compound & space group & case & theory & conduction-band effective mass [mₑ] \\
\hline
SnHf$_{7}$Dy$_{14}$Ca$_{5}$S$_{41}$ & C2/c & - & ML-r2SCAN & 1.27 \\
MgTl$_{2}$Br$_{5}$ & I4mm & - & ML-r2SCAN+U+rVV10 & 1.58 \\
Bi$_{2}$TeS$_{2}$ & Immm & - & ML-r2SCAN+rVV10 & 0.167 \\
SnZn$_{3}$PaH$_{6}$Cl$_{12}$ & C2/c & - & ML-r2SCAN+rVV10 & 14.5 \\
scandium orthotantalate & I$\bar{4}$m2 & carriers: electrons & ML-HSE06 with spin-orbit coupling where it matters, over all directions & 0.57 \\
NbRb$_{2}$F$_{7}$ & C2/c & - & ML-r2SCAN & 34 \\
Cs$_{3}$HF$_{2}$ & P$\bar{3}$m1 & - & ML-r2SCAN+rVV10 & 0.66 \\
NiSiBO$_{4}$ & I$\bar{4}$ & - & ML-r2SCAN+U & 20.2 \\